Surrogate-model predictions

At the ML-predicted HSE06 level, Li in place of one Sn atom paired with substitutional Sr on the Sn sublattice in tetragonal rutile SnO2 shows a binding energy with pair and constituents neutral of 2.58 eV.

At the ML-r2SCAN level, Br(i)^+1 in LiTaO3 (R3c) (rhombohedral) shows a migration barrier of 1 eV.

At the ML-predicted HSE06 level, a complex of the Bi-on-Si substitution and Cr at an interstitial site at nearest-neighbour separation in silicon shows a binding energy (positive if they attract) (between neutral defects) of 0.26 eV.

At the estimated HSE06 level, the 1NN complex of the Cl-on-As substitution with substitutional Be on the Al site in zinc-blende AlAs (remark: shallow levels aren't counted) shows a 0/-1 level below the conduction band minimum of 0.34 eV.

According to ML-estimated HSE06, the Li_In-O_P complex in zinc-blende InP (F-43m) has a charge-neutral pair binding energy of 2.19 eV.

At the surrogate HSE06 level, O at an interstitial site immediately neighbouring one Mn atom in place of a host Ga atom in wurtzite GaN shows a binding energy when E_F lies at the conduction band's bottom of -0.37 eV.

According to ML-predicted HSE06, Fe on the Al site next to a H_i interstitial in α-Al2O3 has a neutral complex dissociation energy of 3.04 eV.

At the ML-predicted HSE06 level, substitutional Mo on the In sublattice next to an extra, interstitial K atom in bixbyite In2O3 (Ia-3) shows a defect-pair binding energy for Mo_In(+2) + K_i(+1) → Mo_In–K_i(+3) of -0.64 eV.

At the surrogate HSE06 level, interstitial Co, q = 0 in CdTe (F-43m) (zinc-blende) shows a diffusion barrier of 0.35 eV.

At the estimated HSE06 level, the Cu_i defect directly beside Te on the Ge sublattice in germanium shows a binding energy (positive if they attract) (Te_Ge(+2) + Cu_i(+1) + 2 e⁻ → Te_Ge–Cu_i(+1)) of 0.01 eV.

According to ML-r2SCAN, Al interstitial carrying total charge +1 in rutile GeO2 has a migration barrier of 1.82 eV.

At the ML-estimated HSE06 level, a complex of N on the O site and Sc replacing a Zr atom in Hf0.5Zr0.5O2 in hafnia's polar orthorhombic form, with Hf and Zr in alternate (001) planes (remark: shallow levels aren't counted) shows an energy of the +3/+2 transition above the valence band top of 1.52 eV.

At the ML-predicted HSE06 level, Al substituting for Ga and interstitial N on neighbouring sites in β-Ga2O3 shows a binding energy at E_F = mid-gap of 0.08 eV.

According to estimated HSE06, the nearest-neighbour pair of the Co interstitial and Mn substituting for In in InGaZnO4 (P2/m) (an ordered alloy) (remark: shallow levels aren't counted) has a transition level below conduction band (+3/+2) of 2.58 eV.

At the estimated HSE06 level, a defect pair of a P-for-N substitution and a vanadium interstitial in wurtzite aluminium nitride (remark: shallow levels aren't counted) shows a transition level above valence band (+1/0) of 4.25 eV.

According to ML-estimated HSE06, interstitial Na next to interstitial Na in zinc-blende GaAs (F-43m) (remark: shallow levels aren't counted) has a +2/0 ionization level above the VBM of 1.26 eV.